{"formula": "Ra4La3Ta4Ga9O32", "sg": "P21/m, no. 11", "case": "300 K", "xc": "ML-r²SCAN", "lattice thermal conductivity without isotope scattering [W/m-K]": 2.38}
{"formula": "ZnHgGe4P4", "sg": "Cm, no. 8", "xc": "ML-r2SCAN+rVV10", "remark": "without LO-TO splitting", "highest Γ-point phonon frequency [cm^-1]": 395}
{"formula": "Ba2PtSb2BiSi2", "sg": "P3m1, no. 156", "xc": "ML-r2SCAN+rVV10", "predicted Eg [eV]": 0.00}
{"formula": "I41/amd Sn(110) on Pmn21 Cu2CdSiS4(010)", "xc": "ML-r2SCAN+rVV10", "remark": "this method failed a lab check", "work of separation W_sep [J m-2]": 0.46}
{"formula": "(100) MgScNb3V4 surface", "sg": "P21/m, no. 11", "xc": "ML-r²SCAN", "work function Φ [eV]": 3.40}
{"formula": "Lu4W2Ge3C3", "sg": "C2/c, no. 15", "xc": "ML-r²SCAN", "predicted Eg [eV]": 0.00}
{"formula": "(0001) NdBO3 surface", "sg": "R-3c, no. 167", "xc": "ML-r²SCAN", "remark": "4f levels left out", "valence band maximum below the vacuum level [eV]": 5.42}
{"formula": "BaHgZn3Te5", "sg": "P213, no. 198", "xc": "ML-r2SCAN+rVV10", "predicted Eg [eV]": 1.26}
{"formula": "Sn3Sc4O12", "sg": "P-1, no. 2", "xc": "ML-r²SCAN", "formation energy from the elements [eV atom⁻¹]": -2.89}
{"formula": "Zr6Ti9C7N2", "sg": "P42/m, no. 84", "xc": "ML-r²SCAN", "resistivity ρ at 300 K [μΩ-cm]": 36.7}
{"formula": "K0.5Ag0.5TaO3/KNbO3 on BaSnO3(001)", "xc": "an ML model of a dielectric-dependent hybrid + spin-orbit coupling", "remark": "this method failed a lab check", "valence band lineup (K0.5Ag0.5TaO3 measured from KNbO3) [eV]": -0.06}
{"formula": "β-Al1.25In0.5Ga0.25O3/β-Al0.75In0.25GaO3 on β-Al0.75In0.25GaO3(010)", "xc": "an ML model of a dielectric-dependent hybrid + spin-orbit coupling", "remark": "this method failed a lab check", "valence band lineup (β-Al1.25In0.5Ga0.25O3 measured from β-Al0.75In0.25GaO3) [eV]": -0.17}
{"formula": "Ca2La2Pt3", "sg": "R-3m, no. 166", "xc": "ML-r²SCAN", "plasma energy [eV]": 3.26}
{"formula": "amorphous Hf30.6Sr7Ga1.2O44.1N17.2", "xc": "ML-r2SCAN with HSE06's shift", "remark": "a learned potential made the glass; this method failed a lab check", "predicted E_Tauc [eV]": 3.72}
{"formula": "NaLa2Nd5Pb6Se16", "sg": "P63mc, no. 186", "xc": "ML-r²SCAN", "r2SCAN high-frequency relative permittivity": 8.9}
{"formula": "a-Ga0.9Zn0.1O1.45–GaN interface", "xc": "ML-r2SCAN with hybrid band edges", "remark": "a learned potential made the glass; this method failed a lab check", "electron barrier height [eV]": 0.30}
{"formula": "Mn6Ga2C", "sg": "P4/mmm, no. 123", "xc": "ML-r²SCAN", "predicted Eg [eV]": 0.00}
{"formula": "Bi12HfO20", "sg": "I23", "case": "(110) surface", "xc": "ML-r²SCAN", "surface formation energy [J m-2]": 0.52}
{"formula": "(01-15) Lu2Mg2Si2Te surface", "sg": "R-3m, no. 166", "xc": "ML-r2SCAN+rVV10", "surface formation energy [J m-2]": 0.89}
{"formula": "hexagonal La (0001) on a SnO (001) substrate", "xc": "ML-r2SCAN+rVV10", "remark": "this method failed a lab check", "work of separation W_sep [J m-2]": 1.07}
{"formula": "(10-11) Sr3Pd3Sb surface", "sg": "R3m, no. 160", "xc": "ML-BEEF-vdW, on RPBE's structures", "N adsorption energy (BEEF-vdW) [eV]": 0.53}
{"formula": "α-Ga2O3 (0001) covered by TiCr2", "xc": "ML-r2SCAN with HSE06 band edges", "remark": "this method failed a lab check", "n-type SBH [eV]": 0.13}
{"formula": "RbCeAlS4", "sg": "P21/m, no. 11", "case": "300 K", "xc": "ML-r2SCAN+rVV10", "lattice thermal conductivity without isotope scattering [W/m-K]": 1.31}
{"formula": "GaN (0001) covered by HfGe2", "xc": "ML-r²SCAN", "areal energy density of the interface [J m-2]": 0.56}
{"formula": "YNiIn2", "sg": "Cmcm, no. 63", "xc": "ML-r²SCAN", "average linear thermal expansion coefficient at 300 K [ppm/°C]": 13.5}
{"formula": "LaSi on ZnO(10-10)", "xc": "ML-r²SCAN", "areal energy density of the interface [J m-2]": -3.17}
{"formula": "amorphous Hf16.3Ta12.4Ba3.9O67.4", "xc": "ML-r2SCAN+rVV10", "remark": "a learned potential made the glass", "density [g cm⁻³]": 8.26}
{"formula": "(110) SrTa2V2O11 surface", "sg": "Aem2, no. 39", "case": "from the bulk band edges", "xc": "ML-r²SCAN", "valence band maximum below the vacuum level [eV]": 8.15}
{"formula": "GaP (100) covered by ScAg4", "xc": "ML-r2SCAN with HSE06 band edges", "remark": "this method failed a lab check", "n-type SBH [eV]": 0.89}
{"formula": "Sn(100) on Pt-ended PtCoO2(0001) (delafossite structure)", "xc": "ML-r2SCAN+rVV10", "remark": "this method failed a lab check", "work of separation W_sep [J m-2]": 4.07}
{"formula": "La2GaAlGeTe4", "sg": "P1, no. 1", "xc": "ML-r2SCAN+rVV10", "isotope-pure κph at T = 300 K, averaged over directions (BTE, r2SCAN) [W/m-K]": 1.31}
{"formula": "Tm2Sn(SO4)2(MnO3)2", "sg": "P-1, no. 2", "xc": "ML-r²SCAN", "remark": "without LO-TO splitting", "highest Γ-point phonon frequency [cm^-1]": 1140}